{"compound": "MgBe(SeCN)4", "space_group": "I-4", "method": "ML-r2SCAN shifted to the HSE06 gap", "long-wavelength index of refraction": 1.92}
{"compound": "rhombohedral KNi2O3", "space_group": "R-3m", "method": "ML-r2SCAN shifted to the HSE06 gap", "long-wavelength index of refraction": 2.35}
{"compound": "monoclinic Ba6Be3SiO13", "space_group": "Cm", "method": "ML-r2SCAN shifted to the HSE06 gap", "long-wavelength index of refraction": 1.79}
{"compound": "monoclinic Cs2HgO2", "space_group": "P21/c", "method": "ML-r2SCAN+rVV10 shifted to the HSE06 gap", "long-wavelength index of refraction": 1.87}
{"compound": "trigonal Na2MnTeO6", "space_group": "P-31c", "method": "ML-r2SCAN+rVV10 shifted to the HSE06 gap", "long-wavelength index of refraction": 1.95}
{"compound": "orthorhombic MgZnTiO4", "space_group": "Imma", "method": "ML-r2SCAN shifted to the HSE06 gap", "long-wavelength index of refraction": 2.02}
{"compound": "Ba7MnSc6F34", "space_group": "C2/m", "method": "ML-r2SCAN+U shifted to the HSE06 gap", "long-wavelength index of refraction": 1.539}
{"compound": "SrB5O7F3", "space_group": "Cmc21", "method": "ML-r2SCAN shifted to the HSE06 gap", "long-wavelength index of refraction": 1.512}